| crystal | space group | theory | formation energy from the elements [eV atom⁻¹] |
|---|---|---|---|
| GdNi2Ga | #51 | ML-DFT (r2SCAN) | -0.50 |
| La3In2Ga3 | #63 | ML-DFT (r2SCAN) | -0.70 |
| Ag2HgSnSe3S | Pmn21 | ML-hybrid DFT (HSE06) | -0.31 |
| Zr5TiIn4 | P4/mmm | ML-DFT (r2SCAN) | -0.33 |
| Mg7HfN6 | #72 | ML-DFT (r2SCAN) | -1.01 |
| In2CrO4 | Fd-3m | ML-DFT (r2SCAN) | -1.75 |
| pyrochlore terbium titanate | - | ML-DFT (r2SCAN) | -3.66 |
| SmNiGe | #189 | ML-DFT (r2SCAN) | -0.72 |